# Estimates from a network trained on simulations for possibly hypothetical materials

* Ni2Si/GaN(10-10) interface: ML-r²SCAN interface energy per unit area 1.8 J m-2
* a-Si28.7Y2.7Ti1.7Sr1O65.9: an ML model of a learned potential volumetric mass density 2.5 g/cm³
* CdSiP2 (I-42d): ML-r²SCAN+rVV10 isotopically pure average lattice thermal conductivity at 300 K (r2SCAN, BTE) 14 W/(m K)
* Hf (P63/mmc), dilute Ni solute: ML-r²SCAN impurity solution energy relative to its pure element 0.7 eV